## Zn(0001)–ML SnS2 interface
ML-r2SCAN+rVV10 with HSE06 band edges results
remark: this method failed a lab check
electron barrier: 0.16 eV

## monolayer ZrS2 on TiTe2
ML-r2SCAN+rVV10 with HSE06 band edges results
remark: this method failed a lab check
electron barrier: 0.28 eV

## monolayer MoTe2 on Ta(110)
ML-r2SCAN+rVV10 with HSE06 band edges results
remark: this method failed a lab check
electron barrier: 0.67 eV

## CoSi2(110)–ML Sb2Te3 interface
ML-r2SCAN+rVV10 with HSE06 band edges results
remark: this method failed a lab check
electron barrier: -0.12 eV

## ZrTe2–ML BiOBr interface
ML-r2SCAN+rVV10 with HSE06 band edges results
remark: this method failed a lab check
electron barrier: 0.13 eV

## Cd(10-10)–ML ZrSe2 interface
ML-r2SCAN+rVV10 with HSE06 band edges results
remark: this method failed a lab check
electron barrier: 0.23 eV

## Ti2CCl2–ML WS2 interface
ML-r2SCAN+rVV10 with HSE06 band edges results
remark: this method failed a lab check
electron barrier: 0.94 eV

## monolayer GaS on Pd(110)
ML-r2SCAN+rVV10 with HSE06 band edges results
remark: this method failed a lab check
electron barrier: 1.11 eV

## ZrN(100)–ML SnSe interface
ML-r2SCAN+rVV10 with HSE06 band edges results
remark: this method failed a lab check
electron barrier: 0.18 eV

## monolayer h-BN on CoSi2(110)
ML-r2SCAN+rVV10 with HSE06 band edges results
remark: this method failed a lab check
electron barrier: 3.56 eV

## monolayer phosphorene on NiTe2
ML-r2SCAN+rVV10 with HSE06 band edges results
remark: this method failed a lab check
electron barrier: 0.72 eV

## graphite–ML SnS interface
ML-r2SCAN+rVV10 with HSE06 band edges results
remark: this method failed a lab check
electron barrier: 1.65 eV